Estimated by a model fitted to DFT

| crystal | symmetry | system | functional | remark | result |
|---|---|---|---|---|---|
| c-Si | - | chromium at an interstitial site next to palladium on a lattice site | estimated HSE06 hybrid DFT | shallow levels aren't counted | charge-state transition level (+/0) under the CBM 0.78 eV |
| zinc-blende GaAs | F-43m | Li on Ga's site next to Ti on Ga's site | estimated HSE06 hybrid DFT | shallow levels aren't counted | charge-state transition level (-/2-) under the CBM 0.06 eV |
| 2H-WSe2 | P63/mmc | missing tungsten atom next to barium substituting for tungsten | ML-predicted HSE06 hybrid DFT | shallow levels aren't counted | charge-state transition level (-/2-) under the CBM 0.47 eV |
| α-Al2O3 | R-3c | Mg on Al's site next to interstitial Cr | ML-predicted HSE06 hybrid DFT | shallow levels aren't counted | charge-state transition level (2+/+) under the CBM 5.93 eV |
| HfO2 | Pca21 | manganese at an interstitial site next to tungsten substituting for hafnium | estimated HSE06 hybrid DFT | shallow levels aren't counted | charge-state transition level (-/2-) under the CBM 1.25 eV |
| zinc-blende InP | - | sulfur substituting for phosphorus next to chlorine substituting for phosphorus | ML-predicted HSE06 hybrid DFT | shallow levels aren't counted | charge-state transition level (3+/+) under the CBM 0.56 eV |
| cubic GaSb | - | iron at an interstitial site next to iodine substituting for antimony | ML-HSE06 hybrid DFT | shallow levels aren't counted | charge-state transition level (2+/0) under the CBM 0.2 eV |